Learned estimates of DFT results for known or invented materials:

When amorphous Si68Sc28Ta4 oxynitride with 27% N is calculated with ML-r²SCAN (remark: a learned potential made the glass), the formation energy E_f is -2.55 eV atom⁻¹.
When glassy SiO2–MgO–SrO (53 mol% SiO2, 27 mol% MgO, 20 mol% SrO) is calculated with ML-r²SCAN (remark: a learned potential made the glass), the formation energy E_f is -3.04 eV atom⁻¹.
We ran ML-r²SCAN on glassy Si0.5Y0.45Ta0.05O1.18N0.41 (remark: a learned potential made the glass) and found that its formation energy E_f is -2.81 eV atom⁻¹.
When glassy SiO2–MgO–Al2O3 (54.7 mol% SiO2, 40 mol% MgO, 5.3 mol% Al2O3) is calculated with ML-r²SCAN (remark: a learned potential made the glass), the formation energy E_f is -2.94 eV atom⁻¹.
When amorphous La53Si33Al11Ta3 oxide is calculated with ML-r²SCAN (remark: a learned potential made the glass), the formation energy E_f is -3.43 eV atom⁻¹.
We ran ML-r2SCAN+D3 on glassy Ge15Sb17Se68 (at.%) (remark: a learned potential made the glass) and found that its formation energy E_f is -0.16 eV atom⁻¹.
We ran ML-r²SCAN on amorphous Al42Si37Ta21 oxynitride with 16% N (remark: a learned potential made the glass) and found that its formation energy E_f is -2.65 eV atom⁻¹.
We ran ML-r²SCAN on glassy Si0.81La0.12Sr0.07O1.38N0.32 (remark: a learned potential made the glass) and found that its formation energy E_f is -2.64 eV atom⁻¹.
When glassy La2O3–Al2O3–SiO2 (40.5 mol% La2O3, 24.8 mol% Al2O3, 34.7 mol% SiO2) is calculated with ML-r²SCAN (remark: a learned potential made the glass), the formation energy E_f is -3.42 eV atom⁻¹.
We ran ML-r²SCAN on glassy SiO2–Sc2O3 (72.6 mol% SiO2, 27.4 mol% Sc2O3) (remark: a learned potential made the glass) and found that its formation energy E_f is -3.21 eV atom⁻¹.
When glassy Ta2O5–Y2O3–SiO2 (38.6 mol% Ta2O5, 36.8 mol% Y2O3, 24.6 mol% SiO2) is calculated with ML-r²SCAN (remark: a learned potential made the glass), the formation energy E_f is -3.28 eV atom⁻¹.
We ran ML-r²SCAN on glassy GeO2–SrO (74 mol% GeO2, 26 mol% SrO) (remark: a learned potential made the glass) and found that its formation energy E_f is -2.36 eV atom⁻¹.